These calculated values have been blurred a little, so none is exact

Hf0.5Zr0.5O2 in hafnia's polar orthorhombic form, with Hf and Zr in alternate (001) planes, nearest-neighbour pair of an empty O lattice site and Ta at a site normally held by Hf | approximate HSE06 | binding energy (positive if they attract) (Ta_Hf(-1) + v_O(-1) → Ta_Hf–v_O(-2)) 1.21 eV
wurtzite AlN (P63mc), nearest-neighbor pair of a V_N vacancy and Ca at an Al site | approximate HSE06 | neutral complex dissociation energy 5.29 eV
hexagonal La2O3, Al_La substitutional defect as a nearest neighbour of Sr substituting for La | approximate HSE06 | binding energy (positive if they attract) (Al_La(0) + Sr_La(-1) → Al_La–Sr_La(-1)) 0.06 eV
monoclinic ZrO2, O_i defect and H at an interstitial site side by side | approximate HSE06 | pair binding energy at total charge +2 0.34 eV
Si2N2O (Cmc21), B substituting for Si immediately neighbouring the N-on-O substitution | approximate HSE06 | binding energy (positive if they attract) (between neutral defects) 1.4 eV
InGaZnO4 (P2/m), Sn on Ga's site next to W on In's site, an ordered alloy | approximate HSE06 (remark: Sn_Ga–W_In(+4) can rearrange into a lower defect; Sn_Ga–W_In(+4) may not be converged; W_In(+3) may not be converged) | binding energy at E_F = mid-gap -0.51 eV
germanium, nearest-neighbour pair of P on the Ge sublattice and a vacant Ge site | approximate HSE06 | neutral complex dissociation energy 1.46 eV
β-Si3N4, nearest-neighbor pair of a vacancy on the nitrogen site and carbon substituting for nitrogen | approximate HSE06 | association energy for C_N(-1) + v_N(0) → C_N–v_N(-1) 0.94 eV
β-Ga2O3, C_O-Li_i complex | approximate HSE06 | binding energy of the +1 complex -0.11 eV
zinc-blende GaAs, O occupying one As site and B at a site normally held by Ga on neighbouring sites | approximate HSE06 (remark: the host may rearrange around O_As(-1)) | binding energy of the pair in charge state -1 0.39 eV
4H-SiC, carbon at a silicon site paired with carbon on the silicon site | approximate HSE06 | binding energy when E_F lies at the conduction band's bottom -0.38 eV
silicon, Pt_Si-S_Si complex | approximate HSE06 | binding energy (positive if they attract) (Pt_Si(0) + S_Si(+2) → Pt_Si–S_Si(+2)) 1.06 eV